Estimates for ideal, clean interfaces

tetragonal NbP(101) grown on TaN(11$\bar{2}$0) (P$\bar{6}$m2) | surrogate r2SCAN+rVV10 | ideal work of separation: 3.2 J m-2
cubic C(110) grown on tetragonal K$_{2}$HgO$_{2}$(110) | surrogate r2SCAN+rVV10 | ideal work of separation: 0.4 J m-2
Im-3m Li(100) on Pm-3m SmRh(100) | surrogate r2SCAN+rVV10 | ideal work of separation: 2.6 J m-2
P4/nmm SnO(001) on C2/m Sc2Si2O7(110) | surrogate r2SCAN+rVV10 | ideal work of separation: 0.4 J m-2
CsCl-type NdZn(100) grown on cubic C(100) | surrogate r2SCAN+rVV10 (remark: this method failed a lab check: work of separation) | ideal work of separation: 4.3 J m-2
bcc Cr(110) grown on rhombohedral RbHoSe$_{2}$(0001) | surrogate r2SCAN+rVV10 (remark: this method failed a lab check: work of separation) | ideal work of separation: 0.3 J m-2
cubic ErAuSn(110) grown on trigonal ZrS$_{2}$(0001) | surrogate r2SCAN+rVV10 | ideal work of separation: 1.2 J m-2
Pm-3m AuZn(110) on P2/c GdTaO4(010) | surrogate r2SCAN+rVV10 (remark: this method failed a lab check: work of separation) | ideal work of separation: 1 J m-2